Neural-network predictions for known or invented materials

[ML-r2SCAN meta-GGA] La3Ag4Ga4 (space group Immm): Re(ε) at 633 nm = -3.1
[ML-r2SCAN meta-GGA] La3Zn2N (space group P4_132): Re(ε) at 633 nm = -4.2
[ML-r2SCAN meta-GGA] Au2AlO2 (space group P-3m1): Re(ε) at 633 nm = 1.9
[ML-r2SCAN+rVV10] Zr3InC2Cl3 (space group R-3m): Re(ε) at 633 nm = 4.0
[ML-r2SCAN meta-GGA] PtSe6Ir5 (space group Cmmm): Re(ε) at 633 nm = 7.3
[ML-r2SCAN meta-GGA] Pr2CdSn2 (space group P4/mbm): Re(ε) at 633 nm = 8.0
[ML-r2SCAN meta-GGA] Ca3Nb7Ni14As7Ir2 (space group F-43m): Re(ε) at 633 nm = 8.0
[ML-r2SCAN meta-GGA] Sr6Ga3Fe4Ir2 (space group P4/mmm): Re(ε) at 633 nm = 0.3
[ML-r2SCAN meta-GGA] TbSn2Ge (space group Pnma): Re(ε) at 633 nm = -8.3
[ML-r2SCAN meta-GGA] ScVRh2 (space group Cmcm): Re(ε) at 633 nm = 1.4
[ML-r2SCAN+rVV10] CeSiGeTe3F4 (space group P2/m): Re(ε) at 633 nm = 4.5
[ML-r2SCAN meta-GGA] Ti3Ta2Si3 (space group Immm): Re(ε) at 633 nm = 2.5
[ML-r2SCAN meta-GGA] Tb3S4 (space group I-43d): Re(ε) at 633 nm = 2.9
[ML-r2SCAN meta-GGA] Ba2Ag3In4 (space group Fmmm): Re(ε) at 633 nm = -11.4
[ML-r2SCAN meta-GGA] Y7Tc3Sn3Ir3 (space group Cmme): Re(ε) at 633 nm = 4.0
[ML-r2SCAN meta-GGA] SrNiPtSn2 (space group P4/nmm): Re(ε) at 633 nm = -8.3
[ML-r2SCAN meta-GGA] HfRhPtCu (space group Pmmm): Re(ε) at 633 nm = 21.3
[ML-r2SCAN meta-GGA] LaMn2P2 (space group I4/mmm): Re(ε) at 633 nm = 5.9
[ML-r2SCAN+rVV10] Ho4GaSe3 (space group Pm-3m): Re(ε) at 633 nm = 0.4
[ML-r2SCAN meta-GGA] Sn6Zn5Cd (space group Cmmm): Re(ε) at 633 nm = -30.4
[ML-r2SCAN meta-GGA] HfTi2MnCrPt2 (space group I-4m2): Re(ε) at 633 nm = 3.9
[ML-r2SCAN meta-GGA] La3Y3Mg2Ag4Pd2Pt4 (space group Amm2): Re(ε) at 633 nm = -4.4
[ML-r2SCAN meta-GGA] Zr2AuAg (space group P4/mmm): Re(ε) at 633 nm = -5.7
[ML-r2SCAN meta-GGA] Cd2Si4As2Ir2Pt5 (space group F-43m): Re(ε) at 633 nm = 3.6
[ML-r2SCAN meta-GGA] La2RhCuAu (space group P2_1/m): Re(ε) at 633 nm = 0.3
[ML-r2SCAN meta-GGA] LaAgAs (space group P6_3/mmc): Re(ε) at 633 nm = 10.5
[ML-r2SCAN meta-GGA] ScIn5Ag6 (space group Immm): Re(ε) at 633 nm = -19.9
[ML-r2SCAN meta-GGA] PdAu2Sn2 (space group C2/c): Re(ε) at 633 nm = -15.5
[ML-r2SCAN meta-GGA] Y2Ni3AlGe4 (space group P-4m2): Re(ε) at 633 nm = 3.8
[ML-r2SCAN meta-GGA] WZn5 (space group P4/mmm): Re(ε) at 633 nm = 3.3
[ML-r2SCAN meta-GGA] LaMgAg4Zn2 (space group R-3m): Re(ε) at 633 nm = -13.2
[ML-r2SCAN meta-GGA] ZrIrCu4 (space group F-43m): Re(ε) at 633 nm = 6.9